Machine-learning estimates, not calculations

Sm2O2S(01-11) [P-3m1] on RbErS2(10-11) [R-3m] by estimated r²SCAN+rVV10 -> work per unit area to separate the interface into two free surfaces 0.8 J/m^2
Ti3Se4(10-10) [P63/m] on Bi2Ru2O7(110) [Fd-3m] by estimated r²SCAN+rVV10 -> work per unit area to separate the interface into two free surfaces 2.4 J/m^2
Pm-3m BaNbO3(111) on Cmcm BaPdS2(010) by estimated r²SCAN+rVV10 (remark: this method failed a lab check: work of separation) -> work per unit area to separate the interface into two free surfaces 1.89 J/m^2
Al3Sc(111) on a Sr-terminated cubic perovskite-structured SrVO3(001) substrate by estimated r²SCAN+rVV10 (remark: this method has passed no lab check, and failed one on pairs that react) -> reversible work per unit area to separate the interface into two free surfaces 0.91 J/m^2
Pm-3m PrCd(100) on Im-3m Ir3Ge7(100) by estimated r²SCAN+rVV10 -> work per unit area to separate the interface into two free surfaces 3.03 J/m^2
Lu(0001) [P63/mmc] on ScB12(111) [Fm-3m] by estimated r²SCAN+rVV10 -> work per unit area to separate the interface into two free surfaces 5.27 J/m^2
Pm-3m ThRh3(100) on I4/mcm Zr2Si(211) by estimated r²SCAN+rVV10 -> work per unit area to separate the interface into two free surfaces 5.02 J/m^2
Ti2GaC(0001) [P63/mmc] on LiPd(10-11) [P-6m2] by estimated r²SCAN+rVV10 -> work per unit area to separate the interface into two free surfaces 3.44 J/m^2
Na(100) [Im-3m] on MnS(100) [Fm-3m] by estimated r²SCAN+rVV10 (remark: this method failed a lab check: work of separation) -> work per unit area to separate the interface into two free surfaces 0.63 J/m^2
R3m NiS(10-11) on Pm-3m NbIr3(110) by estimated r²SCAN+rVV10 -> work per unit area to separate the interface into two free surfaces 3.02 J/m^2
P6/mmm VB2(10-11) on C2/m Ni3Sn4(100) by estimated r²SCAN+rVV10 -> work per unit area to separate the interface into two free surfaces 3.08 J/m^2
YNi2(100) [Fd-3m] on MgTi2O5(110) [Cmcm] by estimated r²SCAN+rVV10 (remark: this method failed a lab check: work of separation) -> work per unit area to separate the interface into two free surfaces 2.52 J/m^2
P-43m Cu3VSe4(100) on P-421m BaTe3(001) by estimated r²SCAN+rVV10 -> work per unit area to separate the interface into two free surfaces 0.53 J/m^2
P4/mmm PdHg(110) on R3m InGaZnO4(11-20) by estimated r²SCAN+rVV10 (remark: this method failed a lab check: work of separation) -> work per unit area to separate the interface into two free surfaces 1.11 J/m^2
Fe(110) on an anti-CdI2-structured Nb2C(01−11) substrate by estimated r²SCAN+rVV10 (remark: this method has passed no lab check, and failed one on pairs that react) -> reversible work per unit area to separate the interface into two free surfaces 4.18 J/m^2
PtCoO2(0001) [R-3m] on ZnS(0001)B [P63mc] by estimated r²SCAN+rVV10 (remark: this method failed a lab check: work of separation) -> work per unit area to separate the interface into two free surfaces 3.1 J/m^2
Ag(111) [Fm-3m] on Cd(0001) [P63/mmc] by estimated r²SCAN+rVV10 -> work per unit area to separate the interface into two free surfaces 1.83 J/m^2
LiNbO2(0001) [P63/mmc] on KI(110) [Fm-3m] by estimated r²SCAN+rVV10 -> work per unit area to separate the interface into two free surfaces 0.45 J/m^2
RhTe(10-10) [P63/mmc] on BaZrO3(100) [Pm-3m] by estimated r²SCAN+rVV10 (remark: this method failed a lab check: work of separation) -> work per unit area to separate the interface into two free surfaces 0.44 J/m^2
Nb(110) [Im-3m] on ZnAl2O4(110) [Fd-3m] by estimated r²SCAN+rVV10 (remark: this method failed a lab check: work of separation) -> work per unit area to separate the interface into two free surfaces 2.36 J/m^2
PtTe(0001) [R-3m] on MgCu2(110) [Fd-3m] by estimated r²SCAN+rVV10 -> work per unit area to separate the interface into two free surfaces 1.62 J/m^2
YAlO3(001) [Pnma] on ZnTe(110) [F-43m] by estimated r²SCAN+rVV10 -> work per unit area to separate the interface into two free surfaces 0.76 J/m^2
Ni2In3(10-10) [P-3m1] on Cu3Au(110) [Pm-3m] by estimated r²SCAN+rVV10 -> work per unit area to separate the interface into two free surfaces 2.89 J/m^2
Pm-3m LaCd(100) on P4/mbm KAlF4(001) by estimated r²SCAN+rVV10 (remark: this method failed a lab check: work of separation) -> work per unit area to separate the interface into two free surfaces 0.17 J/m^2